Surrogate-model predictions for real and hypothetical materials (not simulated directly):

Within ML-r2SCAN+rVV10 with HSE06 band edges, As vacancy in Al3AsSe3 (R3m) (remark: further charges may be stable) is found to have an E(-1/0) - E_VBM of 1.36 eV. A bismuth atom occupying a germanium lattice site in orthorhombic Ba2GeS4 (Ama2) was studied in ML-DD-RSH-CAM (remark: further charges may be stable), where its E(-1/0) - E_VBM equals 2.73 eV. A lithium vacancy defect in tetragonal LiSr2C3H (P4/mbm) was studied in ML-HSE06 (remark: further charges may be stable), where its E(-1/0) - E_VBM equals 0.01 eV. A nitrogen-on-oxygen antisite in rhombohedral BaSrSi4N4O4 (R3c) was studied in ML-HSE06 (remark: further charges may be stable), where its E(-1/0) - E_VBM equals 1.63 eV. A vanadium atom occupying a gallium lattice site in monoclinic Sr2GaSiP (P2_1/m) was studied in ML-HSE06 (remark: further charges may be stable), where its E(-1/0) - E_VBM equals 0.42 eV. Within ML-r2SCAN with HSE06 band edges, a phosphorus atom occupying a selenium lattice site in monoclinic Zn3Se2S (Cc) (remark: further charges may be stable) is found to have an E(-1/0) - E_VBM of 0.48 eV. Within ML-HSE06, N vacancy in B8C3N8 (P6322) (remark: further charges may be stable) is found to have an E(-1/0) - E_VBM of 2.92 eV. Within ML-r2SCAN+rVV10 with HSE06 band edges, a silicon atom occupying a phosphorus lattice site in monoclinic AsP5 (Cm) (remark: further charges may be stable) is found to have an E(-1/0) - E_VBM of 0.03 eV. Within ML-HSE06, Ir on V's site in BiCaVO5 (P21/c) (remark: further charges may be stable) is found to have an E(-1/0) - E_VBM of 2.74 eV. Within ML-r2SCAN with HSE06 band edges, a selenium-on-mercury antisite in tetragonal HgBeSe2 (P4_2/m) (remark: further charges may be stable) is found to have an E(-1/0) - E_VBM of 1.71 eV. Within ML-r2SCAN with HSE06 band edges, a copper-on-zinc antisite in orthorhombic copper zinc tin sulphide (Pmn2_1) (remark: further charges may be stable) is found to have an E(-1/0) - E_VBM of 0.09 eV. Within ML-HSE06, a rubidium atom occupying a barium lattice site in cubic barium monotelluride (Fm-3m) (remark: further charges may be stable) is found to have an E(-1/0) - E_VBM of 0.14 eV.